Wherever a method is named below, the value is a machine-learned estimate of what it would give, not a calculation or measurement. Some random noise has been added.

Modelling an interstitial Cr atom in the interfacial region of a-ErLaO₃/Si(001) (remark: an idealized interface; a learned potential made the glass) with ML-estimated r2SCAN, one finds that the segregation energy per dopant atom is -5.1 eV.
For N occupying one Si site located at the Si(001)/a-CaO boundary (remark: an idealized interface; a learned potential made the glass), we find the ML-estimated r2SCAN dopant segregation energy (best interface site relative to the semiconductor interior, negative if the interface is preferred) to be -1.7 eV.
Turning to Ta on Ge's site next to interstitial Sc in zinc-blende SiGe (F-43m, an ordered alloy), the ML-estimated HSE06 association energy (neutral defects, energy cost of separating the pair) amounts to about 1.3 eV.
System: an interface between W and Si(111) containing In on a host lattice site (remark: an idealized interface); functional: ML-estimated r2SCAN; segregation energy per atom (most stable interface position minus a position inside the semiconductor): -0.76 eV.
The ML-estimated r2SCAN prediction for the segregation energy (negative when the best interface site is more stable than a site inside the semiconductor) of Na on Si(001) with one Fe atom in an interstitial position at the interface (remark: an idealized interface) is -1.30 eV.
If ML-estimated HSE06 is used for a single S interstitial held at a vacancy whose nearest neighbours include four Bi in α-Ge, the resulting trapping energy (energy released when the neutral cluster binds one more neutral interstitial) is 0.4 eV.
ML-estimated HSE06 stepwise interstitial binding energy for the Al interstitial attached to a single GaV defect in elemental silicon-I (remark: all defects neutral): 5.38 eV.
Modelling O-site Sb neighboring a Hf interstitial in zircon-type hafnium(IV) silicate with ML-estimated HSE06, one finds that the binding energy E_b (positive = bound) for neutral pair from neutral constituents is 5.06 eV.
According to ML-estimated r2SCAN, the interfacial dopant segregation energy for Ru at an interstitial site at the Si(001) face beneath a layer of Eu (bcc) (remark: an idealized interface) equals -5.4 eV.
If you need the binding energy (positive if they attract) (between neutral defects) for Ge on Si's site next to Re on Si's site in diamond cubic Si (Fd-3m), ML-estimated HSE06 gives 0.20 eV.
